triclinic K2Zr4As3P3O24 [P-1] by ML-r2SCAN+rVV10 → estimated bandgap energy 4.92 eV
orthorhombic TiTa14Nb [Cmmm] by ML-r2SCAN → estimated bandgap energy 0.00 eV
triclinic Y9TlSi3Ag2S21 [P-1] by ML-r2SCAN+rVV10 → estimated bandgap energy 2.20 eV
CdHg2Pd18S6 [I4mm] by ML-r2SCAN+rVV10 → estimated bandgap energy 0.00 eV